Cu4Pd7 (#2) by ML-r²SCAN => bulk modulus B 175 GPa
SmRhSi (#194) by ML-r²SCAN => bulk modulus B 112 GPa
Ba5P3 (P63/mcm) by ML-r²SCAN+rVV10 => bulk modulus B 33 GPa
Gd2U4O15 (#87) by ML-r²SCAN => bulk modulus B 141 GPa